Properties predicted by machine learning for possibly hypothetical materials (not first-principles results).

SrYPt10 (Pmmm, No. 47) by ML-r²SCAN → estimated energy gap 0.00 eV
GeS monolayer/Ni(111) by ML-r2SCAN+rVV10 with HSE06 band edges (remark: this method failed a lab check) → φBn 0.93 eV
KLi2AlN2 (I4/mmm, No. 139), (100)-oriented surface, from the bulk band edges by ML-HSE06 → E_vac − E_VBM 2.92 eV
Ca3MoO6 (R-3, No. 148) by ML-r²SCAN → static relative permittivity 15.0
Te3AsH4I12Br (P4/nmm, No. 129) by ML-r2SCAN+rVV10 (remark: without LO-TO splitting) → highest Γ-point phonon frequency 1571 1/cm
LuIr3Al2 (I41/amd, No. 141), (101)-oriented surface by ML-PBEsol → surface energy γ 2.26 J/m^2
SrHgSe2 (Pmc21, No. 26) by ML-r²SCAN → Tr(κL)/3 of the isotopically pure material at 300 K (BTE, r2SCAN functional) 0.64 W/m-K
TlAl7Se8 (R3m, No. 160) by ML-HSE06 → estimated energy gap 1.95 eV
Li2HgMg2Ge3P4S4 (P-4, No. 81) by ML-HSE06 → estimated energy gap 2.59 eV
a-W-H (45 at.% H, balance W, ρ = 2.145 g/cm³) by ML-r2SCAN+rVV10 (remark: a learned potential made the glass) → tensile modulus 211 GPa
MnVPPdO8 (C2/m, No. 12) by ML-r2SCAN+U and HSE06 → optical dielectric constant 5.09
In0.125Al0.875As/Si0.125Ge0.875 heterostructure (substrate: Si0.75Ge0.25(110)) by ML-HSE06 with spin–orbit coupling (remark: this method failed a lab check) → ΔEc (Si0.125Ge0.875 relative to In0.125Al0.875As) 0.16 eV